Provenance: each value below was estimated by a machine-learned model emulating the named method, and none was calculated or measured. Some random noise has been added.

Estimated HSE06 hybrid DFT | the chlorine interstitial trapped by a vacant site bordered by two B in substitutional positions in diamond-cubic germanium (Fd-3m, No. 227) (remark: all defects neutral) | interstitial-to-cluster binding energy | 3.7 eV
The estimated HSE06 hybrid DFT number for the binding energy (positive if they attract) (between neutral defects) of a defect pair of substitutional phosphorus and a chlorine interstitial in diamond-cubic Ge is 0.1 eV.
This section concerns a single titanium interstitial added to a vacancy with one P on neighbouring lattice sites in Si-I (remark: all defects neutral), whose incremental interstitial binding energy in estimated HSE06 hybrid DFT is 3.3 eV.
Turning to the defect in diamond-cubic germanium made by adding the Co_i defect to a single As2V defect, the estimated HSE06 hybrid DFT interstitial detachment energy (cost of moving the added interstitial far from the cluster, all species neutral) amounts to 3.4 eV.
In this work, the binding energy E_b (positive means attraction) for neutral pair from neutral constituents for the Y_{Ge}–Cu_{Ge} center in zinc-blende SiGe (an ordered alloy) at the estimated HSE06 hybrid DFT level is about 1.4 eV.
We report the estimated HSE06 hybrid DFT stepwise interstitial binding energy for one manganese atom in an interstitial position trapped by the vacancy-dopant cluster Al2V in diamond-cubic Ge (Fd-3m) (remark: all defects neutral) as 2.50 eV.
Estimated HSE06 hybrid DFT | Re at a substitutional site adjacent to the Hf interstitial in diamond-cubic germanium (Fd-3m) | binding energy Eb (energy cost of separating the pair) for neutral defects | 2.0 eV
The estimated HSE06 hybrid DFT data give the binding energy Eb (neutral pair from neutral constituents, positive means attraction) for the Sr_Si-Ca_Si associate in silicon as 2.5 eV.
For a vacancy decorated with one Se and three Te on adjacent substitutional sites in Si, estimated HSE06 hybrid DFT gives the total binding energy (neutral cluster relative to all its separate neutral parts, positive if bound) as 11.04 eV.
For N_i–Co_Si in silicon-I, the binding energy Eb (> 0 is attractive) for neutral pair from neutral constituents expected from estimated HSE06 hybrid DFT is 1.5 eV.
If you need the complex binding energy (isolated defects minus complex) for neutral defects for the Co_Si-Ru_Si complex in zinc-blende Si0.5Ge0.5 (F-43m, No. 216, long-range-ordered alloy), estimated HSE06 hybrid DFT gives 0.1 eV.
Q: What is the estimated HSE06 hybrid DFT binding energy (neutral pair from neutral constituents, positive if bound) for a complex of silicon-site manganese and a vanadium interstitial defect in zinc-blende Si₀.₅Ge₀.₅ (ordered alloy)? A: 3.1 eV.
In estimated HSE06 hybrid DFT, the interstitial binding energy (relative to the existing neutral cluster and a distant neutral interstitial, positive if bound) associated with a vacancy whose nearest neighbours include four S in diamond cubic Si (Fd-3m) after capturing boron at an interstitial site is 1.6 eV.
Method: estimated HSE06 hybrid DFT; property: pair binding energy (energy cost of separating the pair) for neutral defects; structure: Cu on Ge's site next to interstitial Au in diamond-cubic Ge (Fd-3m); value: about 2.02 eV.
